Values estimated by a neural network for materials that may not exist.

According to ML-HSE06, tetragonal As4Bi2La2ScY4 (P4mm) has a predicted band gap of 0.00 eV.
According to ML-r²SCAN+rVV10, Si0.46La0.34P0.2O1.93 glass (remark: a learned potential made the glass) has a density ρ of 3.91 g cm⁻³.
According to ML-r2SCAN, the (001) surface of orthorhombic Ta7W24Y9 (Amm2) has an electron work function of 3.03 eV.
According to ML-r2SCAN, Sr2AgWO6 (C2/m) has an ε_∞ of 6.83.
According to ML-r²SCAN+rVV10, amorphous Si84H11C5 at 2.608 g/cm³ (remark: a learned potential made the glass) has a formation energy of 0.27 eV per atom.
According to ML-r²SCAN+rVV10, 1L-GaTe contacted by TiC(100) has an unrelaxed interfacial cleavage energy of 0.36 J m⁻².
At the ML-r2SCAN level, the (10-11) surface of rhombohedral C14ZnZr13 (R-3) shows an electron work function of 3.78 eV.
At the ML-r2SCAN level, the neutral S vacancy (V_{S}) in cubic LaPd3S4 (Pm-3n) (in the sulfur-rich limit) shows a formation energy E_f of 2.62 eV.